Learned estimates of DFT results for materials that may not exist (not calculations):

Formula & Space group & Case & Functional & Remark & Formation energy (E$_F$ = E$_g$/2) [eV] \\
\hline
orthorhombic KAgS (potassium silver sulfide) & Pnma, No. 62 & interstitial H atom, in the growth that favours it most & ML-r2SCAN+rVV10 with HSE06 band edges & further charges may be stable & 1.77 \\